Estimated by a model fitted to DFT

ML-predicted r2SCAN+rVV10 gives a film of cubic TiC (100) on TaN (10-10) (P-6m2) an ideal work of separation of 1 J m-2.

ML-predicted r2SCAN+rVV10 gives a film of orthorhombic TiSi (110) on SiO2 (110) (I-42d) (remark: this method failed a lab check: work of separation) an ideal work of separation of 1.7 J m-2.

ML-predicted r2SCAN+rVV10 gives Ti(0001) on HfC(110) (rock salt structure) (remark: this method has passed no lab check, and failed one on pairs that react) an ideal work of separation of 5.2 J m-2.

ML-predicted r2SCAN+rVV10 predicts that a film of face-centered cubic Ag (110) on orthorhombic Sr2Sn (001) (remark: this method failed a lab check: work of separation) has an ideal work of separation of 1.4 J m-2.

ML-predicted r2SCAN+rVV10 predicts that a film of face-centered cubic Ni (111) on orthorhombic ThSe2 (100) (remark: this method failed a lab check: work of separation) has an ideal work of separation of 1.6 J m-2.

ML-predicted r2SCAN+rVV10 predicts that P-3m1 Co2AlSi2(01-11) on R-3m Y2C(0001) has an ideal work of separation of 2.8 J m-2.

ML-predicted r2SCAN+rVV10 predicts that a film of rhombohedral LiPb (10-11) on cementite-type Cr3C (001) has an ideal work of separation of 2.6 J m-2.

ML-predicted r2SCAN+rVV10 gives a film of monoclinic La2Si2O7 (001) on zircon-type NbBO4 (110) an ideal work of separation of 1.3 J m-2.

ML-predicted r2SCAN+rVV10 predicts that a film of tetragonal PbTiO3 (100) on orthorhombic SrSnO3 (001) has an ideal work of separation of 1.6 J m-2.

ML-predicted r2SCAN+rVV10 predicts that a film of TaN (11-20) (P-6m2) on rhombohedral NaNO3 (10-11) (remark: this method failed a lab check: work of separation) has an ideal work of separation of 1.8 J m-2.

ML-predicted r2SCAN+rVV10 gives a film of α-SnWO4 (010) on trigonal GeO2 (10-10) an ideal work of separation of 1.5 J m-2.

ML-predicted r2SCAN+rVV10 gives Fm-3m Au(100) on P4/mmm CuAu(101) an ideal work of separation of 2.6 J m-2.

ML-predicted r2SCAN+rVV10 predicts that a film of β′-NbRu (101) on cubic NaCl (110) (remark: this method failed a lab check: work of separation) has an ideal work of separation of 0.8 J m-2.

ML-predicted r2SCAN+rVV10 gives a film of L21 Co2FeAl (111) on CsCl-type NdCd (111) an ideal work of separation of 3.2 J m-2.

ML-predicted r2SCAN+rVV10 predicts that a film of hexagonal BN (0001) on rhombohedral MgPdF6 (0001) has an ideal work of separation of 0.7 J m-2.

ML-predicted r2SCAN+rVV10 predicts that a film of bcc V (100) on orthorhombic FeAl3Si2 (100) has an ideal work of separation of 4.1 J m-2.

ML-predicted r2SCAN+rVV10 predicts that a film of rhombohedral Bi2Se3 (0001) on orthorhombic Gd3NbO7 (100) has an ideal work of separation of 0.7 J m-2.

ML-predicted r2SCAN+rVV10 gives a film of cubic TiIr3 (100) on bcc Na (100) an ideal work of separation of 1.8 J m-2.

ML-predicted r2SCAN+rVV10 gives Pnma SrRuO3(010) on Pm-3m PbTiO3(100) (remark: this method failed a lab check: work of separation) an ideal work of separation of 2.9 J m-2.

ML-predicted r2SCAN+rVV10 predicts that a film of β-W (110) on D88 Ti5Si3 (10-10) has an ideal work of separation of 5.5 J m-2.

ML-predicted r2SCAN+rVV10 gives a film of tetragonal Mo3B2 (110) on orthorhombic CaCl2 (110) (remark: this method failed a lab check: work of separation) an ideal work of separation of 0.7 J m-2.

ML-predicted r2SCAN+rVV10 predicts that Pm-3m Mg3NF3(100) on I4/mmm Ca4Bi2O(001) has an ideal work of separation of 0.6 J m-2.

ML-predicted r2SCAN+rVV10 predicts that the interface between CuAu (101) and Ti-terminated Ti2AlN (0001) (remark: this method has passed no lab check, and failed one on pairs that react) has an ideal work of separation of 4.3 J m-2.

ML-predicted r2SCAN+rVV10 gives a film of NaCl-type HoS (100) on trigonal Er2O2Se (01-11) (remark: this method failed a lab check: work of separation) an ideal work of separation of 1.4 J m-2.

ML-predicted r2SCAN+rVV10 predicts that a film of L12 ThRh3 (100) on tetragonal HfH2 (101) has an ideal work of separation of 4.3 J m-2.

ML-predicted r2SCAN+rVV10 predicts that P63/mcm Nb5N6(0001) on I4/mcm Zr2Ni(110) has an ideal work of separation of 5 J m-2.

ML-predicted r2SCAN+rVV10 predicts that a film of tetragonal Mo5Si3 (101) on cubic YbHg (110) has an ideal work of separation of 2.7 J m-2.

ML-predicted r2SCAN+rVV10 predicts that a film of hexagonal Sc2O2S (0001) on rhombohedral CaSnF6 (01-12) has an ideal work of separation of 0.6 J m-2.

ML-predicted r2SCAN+rVV10 gives a film of cubic SrCl2 (111) on tetragonal SrHCl (001) an ideal work of separation of 0.3 J m-2.

ML-predicted r2SCAN+rVV10 gives the interface between La (001) and HfGeO4 (112) (remark: this method failed a lab check: a work of adhesion's change between two substrates) an ideal work of separation of 2.8 J m-2.

ML-predicted r2SCAN+rVV10 predicts that a film of fcc Pb (111) on D88 Ti5Si3 (0001) has an ideal work of separation of 2 J m-2.

ML-predicted r2SCAN+rVV10 gives I-4 Ti3Ge(110) on Fm-3m Au(110) an ideal work of separation of 3.2 J m-2.